# Neural-network predictions for materials that may not exist

When ZrCo2 on AlSb(110) is calculated with ML-r²SCAN, the γ_int is 0.7 J m-2.

We ran ML-r²SCAN on the manganese monosilicide/aluminum nitride (000-1) interface and found that its γ_int is 3.0 J m-2.

When the pentatitanium trisilicide/cadmium telluride (001) interface is calculated with ML-r²SCAN, the γ_int is 0.7 J m-2.

When the YZn/cadmium telluride (001) interface is calculated with ML-r²SCAN, the γ_int is -0.9 J m-2.

We ran ML-r²SCAN on the Fe5Si3/beryllium telluride (110) interface and found that its γ_int is 2.2 J m-2.

When RuO2 on AlGaN2(10-10) is calculated with ML-r²SCAN, the γ_int is -0.3 J m-2.

We ran ML-r²SCAN on the Mg2Au/aluminum antimonide (001) interface and found that its γ_int is 0.5 J m-2.

When HfW2 on O-terminated diamond(111) is calculated with ML-r²SCAN, the γ_int is -4.8 J m-2.